Surrogate-model predictions (not simulated directly)

With ML-r²SCAN+rVV10 with HSE06 band edges, we obtain for a film of Tl(0001) on AlF3(11−20) a barrier height Φ_Bn of 1.03 eV.
Calculations on ScZr2CrN4 (space group I-4m2) with ML-DFT (r2SCAN) yield a bulk elastic modulus of 234 GPa.
With ML-DFT (r2SCAN), we obtain for amorphous Ta73Ba15Hf12 oxide (remark: a learned potential made the glass) a DC dielectric constant of 17.7.
With ML-r²SCAN+rVV10, we obtain for amorphous (La2O3)0.83(P2O5)0.09(Na2O)0.08 (remark: a learned potential made the glass) a Young modulus of 73 GPa.
Calculations on monoclinic HgInP2S6 (space group Cc, monoclinic) with ML-r²SCAN+rVV10 yield a shear modulus of elasticity of 13.3 GPa.
With ML-r²SCAN+rVV10, we obtain for orthorhombic Cs2As2PtPb2S8 (space group Pmc21, orthorhombic) an isotropic average of the lattice thermal conductivity tensor at 300 K without isotopic disorder (phonon Boltzmann equation, r2SCAN meta-GGA) of 0.41 W/mK.
With ML-r²SCAN+rVV10, we obtain for monoclinic Mg2Zn2Te3Se (space group C2, monoclinic) a bulk elastic modulus of 47.4 GPa.
With ML-r²SCAN+rVV10 with HSE06 band edges, we obtain for CoAl(110) on MgTiO3(10−14) (ilmenite structure) a barrier height Φ_Bn of 1.06 eV.
With ML-DFT (r2SCAN), we obtain for CuZnAl4 (space group I41/amd) an enthalpy of formation of -0.14 eV/atom.
Calculations on a (0 0 1) slab of tetragonal NiIrGa2 (space group P4/mmm, tetragonal) with ML-DFT (r2SCAN) yield a specific surface energy of 1.35 J m⁻².
With ML-DFT (r2SCAN), we obtain for monoclinic BaAs2S6 (space group C2/c, monoclinic) a bulk elastic modulus of 22.5 GPa.
Calculations on a (3 1 0) slab of monoclinic Tb3U2Sc4 (space group C2/m, monoclinic) with ML-RPBE yield a DFT-RPBE CO adsorption energy of -2.83 eV.
Calculations on amorphous Sc2O3 with ML-r²SCAN+rVV10 (remark: a learned potential made the glass) yield a density of 3.81 g/cc.
With ML-DFT (r2SCAN), we obtain for a (0 0 1) slab of monoclinic Ni6Sb (space group C2/c, monoclinic) a work function φ of 4.55 eV.
With ML-DFT (r2SCAN), we obtain for orthorhombic SrMgGeO4 (space group Pnma, orthorhombic) an average linear thermal expansion coefficient at 300 K of 10.1 ppm/°C.
With ML-DFT (r2SCAN), we obtain for tetragonal Fe6Cu2Pd3Rh5 (space group P4/mmm, tetragonal) a shear modulus of elasticity of 76 GPa.